Read every value below as a machine-learned estimate of what the stated method would give, not as a calculation or measurement. Some random noise has been added.

The ML-r2SCAN functional places the work of separation (relaxed, with the impurity staying on whichever surface gives the lower energy) for the TiAl(101)/NiSi$_2$(111) junction incorporating an amount of C equivalent to 1/4 ML (remark: not checked against measurements) at 2.3 J/m^2.
As for an interstitial Ag atom at the interface of Ca (fcc) on Si(001) (remark: an idealized interface), the interface segregation energy with ML-r2SCAN comes out at about -3.3 eV.
Within ML-r2SCAN, the bulk-to-interface transfer energy (dopant energy at the best interface site minus that in the semiconductor) for the vanadium interstitial at the interface that Ge(001) forms with VB (remark: an idealized interface) comes to about -3.83 eV.
If ML-HSE06 is used for a carbon interstitial adjacent to barium substituting for calcium (C_i–Ba_Ca) in cubic CaF2, the resulting E_bind (energy released on pairing) for neutral pair from neutral constituents is 0.8 eV.
For reference, the ML-HSE06 E_bind for neutral pair from neutral constituents (isolated defects minus complex) for Ni on Ge's site next to vanadium on Si's site in zinc-blende SiGe (F-43m, an ordered alloy) is about 2.2 eV.
Within the ML-r2SCAN+rVV10 approximation, the film-substrate work of separation (including relaxation, with the impurity remaining on the surface where it is more stable) for Ag(001) deposited over B impurities at 1.1e15 cm⁻² on NbSi$_2$(11$\bar{2}$1) (remark: this method has passed no lab check, and failed one on pairs that react) takes the value 1.6 J/m^2.
Going by ML-r2SCAN, the segregation energy per dopant atom for Bi at a site normally held by Si at the interface of SiGe(110) with an overlayer of Mg (remark: an idealized interface) should be about -1.4 eV.
We report the ML-r2SCAN+rVV10 relaxed work of separation (impurity left on the energetically preferred surface) for Ag(111) in contact with W$_2$C(111) across an interface containing 11.2 atoms of O per square nanometre (remark: this method has passed no lab check, and failed one on pairs that react) as about 0.9 J/m^2.
